Surrogate-model predictions

{"compound": "Fm-3m CoSi2(110) on P42/mnm MgF2(110)", "method": "surrogate r2SCAN+rVV10", "remark": "this method failed a lab check: work of separation", "work of separation [J/m²]": 0.56}
{"compound": "orthorhombic CrB(021) on a trigonal HfS2(0001) substrate", "method": "surrogate r2SCAN+rVV10", "remark": "this method failed a lab check: work of separation", "work of separation [J/m²]": 1.98}